Predictions of a model fitted to DFT (not calculations):

Calculations on the (001) C4H2O3 surface in P2_12_12_1, no. 19 with ML-r2SCAN+rVV10 yield an ionization energy of 6.77 eV. With ML-r2SCAN+rVV10, we obtain for the (0001) facet of lithium scandium cadmium oxide (LiScCd2O4) in P-3m1, no. 164 an ionization energy of 5.07 eV. With ML-r²SCAN, we obtain for the (001) facet of silver gallium molybdenum oxide (AgGaMo2O8) in C2/c, no. 15 an ionization energy of 6.87 eV. With ML-r2SCAN+rVV10, we obtain for the (011) Pb2UO2(TeO3)3 surface in P2_1/c, no. 14 an ionization energy of 6.06 eV. With ML-r2SCAN+rVV10, we obtain for the (11-21) surface of Y2O2(CN2) in P-3m1 an ionization energy of 5.58 eV. Calculations on the (0001) surface of Ca3Bi2Te6 in R-3m with ML-r²SCAN yield an ionization energy of 5.78 eV. With ML-r²SCAN, we obtain for the (010) C9H24CoNP2S surface in P-1, no. 2 an ionization energy of 3.76 eV. With ML-r2SCAN+rVV10, we obtain for the (010) facet of potassium lithium hafnium sulfide (KLiHfS3) in Cmcm, no. 63 an ionization energy of 3.36 eV. With ML-r2SCAN+rVV10, we obtain for the (11-2) C9H16O4 surface in C2/c, no. 15 an ionization energy of 5.95 eV. Calculations on the (101) BeInAlSiP4 surface in I-4, no. 82 with ML-r²SCAN yield an ionization energy of 5.48 eV. Calculations on the (100) surface of AlO(NO3) in Pbca with ML-r2SCAN+rVV10 yield an ionization energy of 8.06 eV. Calculations on the (20-1) facet of lithium chromium niobium oxide (Li4CrNbO6) in C2, no. 5 with ML-r2SCAN+U yield an ionization energy of 4.42 eV. With ML-r²SCAN, we obtain for the (122) NaBi3O4Cl2 surface in Amm2, no. 38 an ionization energy of 6.05 eV. With ML-r²SCAN, we obtain for the (103) facet of cesium scandium oxide (CsScO2) in I-42d, no. 122 an ionization energy of 3.42 eV. With ML-r2SCAN+rVV10, we obtain for the (11-20) facet of lanthanum magnesium nitride (LaMg3N3) in P6_3/mmc, no. 194 an ionization energy of 3.37 eV. Calculations on the (213) Li2MgSiTe4 surface in I-42m, no. 121 with ML-r2SCAN+rVV10 yield an ionization energy of 5.34 eV.